Machine-learning estimates, not calculations

## wurtzite ZnO, titanium replacing a zinc atom paired with a zinc interstitial
ML-predicted HSE06 results
binding energy (positive if they attract) (between neutral defects): -0.06 eV

## β-Ga2O3, substitutional lithium on the gallium sublattice next to an O_i interstitial
surrogate HSE06 results
remark: shallow levels aren't counted
transition level above valence band (-1/-2): 2.6 eV

## zinc-blende BN, lanthanum in place of one boron atom beside copper in place of one boron atom
estimated HSE06 results
remark: shallow levels aren't counted
ε(-1/-2) referenced to the valence band edge: 3.37 eV

## ferroelectric orthorhombic HfO2, nearest-neighbor pair of substitutional Te on the O sublattice and a F_O substitution
ML-predicted HSE06 results
remark: shallow levels aren't counted
-1/-3 thermodynamic level (from VBM): 5.64 eV

## α-quartz SiO2, Be substituting for Si immediately neighbouring N at a site normally held by O
surrogate HSE06 results
binding energy (positive if they attract) (Be_Si(0) + N_O(+1) → Be_Si–N_O(+1)): 3.59 eV

## diamond, Cu_C-Sb_C pair
ML-estimated HSE06 results
reaction energy gain for Cu_C(-1) + Sb_C(+1) → Cu_C–Sb_C(0): 3.93 eV

## bixbyite Y2O3, Hf(i) with charge +2
ML-estimated r2SCAN results
migration enthalpy: 2.11 eV

## ZrO2, Sn substituting Zr and migrating via a Zr vacancy, q = -4, tetragonal
estimated HSE06 results
kinetic barrier to long-range diffusion: 2.9 eV

## θ-Al2O3, I at a site normally held by O in the first coordination shell of one Li atom in place of a host Al atom
ML-HSE06 results
remark: shallow levels aren't counted
transition level for +2/+1 relative to the VBM: 0.9 eV

## wurtzite GaN, Ta at a site normally held by Ga as a nearest neighbour of Li on the Ga sublattice
surrogate HSE06 results
neutral-state association energy: 5.93 eV

## hexagonal La2O3, Ga on O's site next to N on O's site
ML-HSE06 results
remark: shallow levels aren't counted
charge transition level (-2/-3) below the conduction band minimum: 0.63 eV

## Sc2O3, F_i in the -1 charge state, bixbyite
ML-r2SCAN results
migration enthalpy: 1.6 eV

## zinc-blende GaAs [F-43m], complex of As replacing a Ga atom and a vacancy on the Ga site
ML-predicted HSE06 results
binding energy for E_F pinned at mid-gap: 1.47 eV

## HfSiO4 [I41/amd], Al_Si-C_O complex
surrogate HSE06 results
binding energy (Fermi level at the valence band's top): 2.31 eV

## bixbyite In2O3, substitutional Hf on the In sublattice next to a vacant In site
surrogate HSE06 results
binding energy of the pair in charge state +1: 0.49 eV

## rutile TiO2, vacant Ti site as a nearest neighbour of one Zr atom in place of a host Ti atom
ML-HSE06 results
binding energy (positive if they attract) (Fermi level at mid-gap): -0.05 eV

## 3C-SiC, Mn on Si's site next to interstitial Ni
estimated HSE06 results
E_B (neutral): 0.86 eV

## WC-type TaN, O(Ta) diffusing via V(Ta)
estimated r2SCAN results
migration barrier: 3.86 eV

## zinc-blende GaP [F-43m], nearest-neighbor pair of substitutional Sn on the Ga sublattice and Fe on the Ga site
ML-HSE06 results
remark: shallow levels aren't counted
+1/0 level relative to the VBM: 0.5 eV

## fcc Ni, C_Ni + V_Ni complex
estimated r2SCAN results
migration energy: 1.27 eV

## diamond-cubic Ge [Fd-3m], Te on Ge's site next to interstitial Cr
surrogate HSE06 results
remark: shallow levels aren't counted
transition level above valence band (+2/+1): 0.61 eV

## zinc-blende AlAs [F-43m], vacancy of Al next to a vacancy of Al
surrogate HSE06 results
remark: shallow levels aren't counted
-2/-3 ionization level above the VBM: 1.59 eV

## rock-salt MgO, C on O's site next to Ca on Mg's site
surrogate HSE06 results
fixed-charge binding energy for C_O(-2) + Ca_Mg(0) → C_O–Ca_Mg(-2): 0.21 eV

## HfZrO4 [Pc], V_Hf vacancy beside Y on the Hf site, an ordered alloy
estimated HSE06 results
equilibrium binding energy at mid-gap: -0.45 eV